crystal & space group & system & theory & surface energy [J m-2] \\
\hline
ruthenium cobalt carbide (Ru3Co3C) & #227 & (110)-oriented surface & ML-DFT-r2SCAN & 2.54 \\
Cl3AgS & Pm-3m & (100) surface & ML-DFT-r2SCAN & 0.05 \\
Ca3ZnNiPt2Au5 & P3m1 & (20-21) surface & ML-DFT-r2SCAN & 0.99 \\
lead lanthanum oxide (PbLa2O2) & #139 & (105)-oriented surface & ML-DFT-r2SCAN & 0.76 \\